Compound & Space group & Case & Functional & Remark & IP [eV] \\
\hline
LaHfO$_6$As & #13 & (010)-oriented surface, from the bulk band edges & ML-DFT-HSE06 & - & 8.28 \\
gadolinium manganese oxide (Gd$_4$MnO$_8$) & #62 & (100)-oriented surface, from the bulk band edges & ML-DFT-HSE06 & - & 6.18 \\
Ta$_3$Se$_5$Cl$_7$ & #11 & (100)-oriented surface, from the bulk band edges & ML-r2SCAN+rVV10 & - & 5.85 \\
silver cobalt vanadium oxide (AgCoV$_2$O$_7$) & #2 & (100)-oriented surface, from the bulk band edges & ML-DFT-HSE06 & - & 7.79 \\
Fr$_2$Mn(SO$_4$)$_2$·2H$_2$O & #2 & (100)-oriented surface, from the bulk band edges & ML-r2SCAN+U & - & 5.78 \\
Bi$_2$Se$_3$Au$_{10}$ & #15 & (100)-oriented surface, from the bulk band edges & ML-DFT-r2SCAN & - & 5.26 \\
vanadium cobalt palladium fluoride (VCoPdF$_8$) & #2 & (11$\bar{1}$)-oriented surface, from the bulk band edges & ML-DFT-HSE06 & - & 8.48 \\
CrSiS3 & R-3 & (0001) surface, from the bulk band edges & ML-DFT-HSE06 & - & 6.59 \\
iridium phosphide (IrP$_3$) & #204 & (310)-oriented surface, from the bulk band edges & ML-DFT-r2SCAN & - & 4.33 \\
LiZn2GaO4 & Pmn21 & (111) surface, from the bulk band edges & ML-DFT-r2SCAN & - & 6.34 \\
Na$_2$SO$_3$ & #15 & (010)-oriented surface, from the bulk band edges & ML-DFT-HSE06 & - & 5.91 \\
cadmium phosphide (CdP$_2$) & #33 & (210)-oriented surface, from the bulk band edges & ML-DFT-HSE06 & - & 5.48 \\
Ca$_5$Ge$_2$N$_6$ & #12 & (001)-oriented surface, from the bulk band edges & ML-DFT-r2SCAN & - & 2.87 \\
lutetium molybdenum oxide (Lu$_2$Mo$_3$O$_{12}$) & #113 & (100)-oriented surface, from the bulk band edges & ML-DFT-HSE06 & - & 9.52 \\
MgSr$_2$Ge$_2$O$_7$ & #15 & (110)-oriented surface, from the bulk band edges & ML-DFT-HSE06 & - & 7.65 \\
copper zinc gallium selenide (CuZnGaSe$_3$) & #122 & (110)-oriented surface, from the bulk band edges & ML-DFT-HSE06 & - & 5.69 \\
potassium copper indium sulfide (KCuIn$_2$S$_4$) & #160 & (11$\bar{2}$0)-oriented surface, from the bulk band edges & ML-r2SCAN+rVV10 & - & 4.59 \\
NaLi3Ti2Ni3O9 & P1 & (101) surface, from the bulk band edges & ML-DFT-r2SCAN & - & 4.80 \\
Zn$_2$Pr$_3$RbAs$_2$O$_4$ & #5 & (001)-oriented surface, from the bulk band edges & ML-DFT-HSE06 & 4f levels left out & 1.78 \\
rubidium hafnium tin oxide (Rb$_4$Hf$_4$SnO$_{12}$) & #164 & (0001)-oriented surface, from the bulk band edges & ML-DFT-HSE06 & - & 4.61 \\
barium gold tin selenide (BaAu$_2$SnSe$_4$) & #23 & (001)-oriented surface, from the bulk band edges & ML-r2SCAN+rVV10 & - & 5.19 \\
LaSbTe3 & Pnma & (001) surface, from the bulk band edges & ML-r2SCAN+rVV10 & - & 4.98 \\
InAl3As4 & P-43m & (210) surface, from the bulk band edges & ML-DFT-r2SCAN & - & 5.39 \\
potassium manganese oxide (K$_2$Mn$_3$O$_4$) & #15 & (110)-oriented surface, from the bulk band edges & ML-r2SCAN+U & - & 2.15 \\